{"formula": "intermetallic BaNi5", "sg": "No. 191", "xc": "ML-r2SCAN", "Im ε_inter at ħω = 1 eV": 37.4}
{"formula": "barium sulfide (Ba3S2)", "sg": "No. 166", "xc": "ML-r²SCAN+rVV10", "Im ε_inter at ħω = 1 eV": 5.45}